Q: What does ML-r²SCAN give for HfTiS4 (P2/c)?
A: The compression modulus is 44.2 GPa.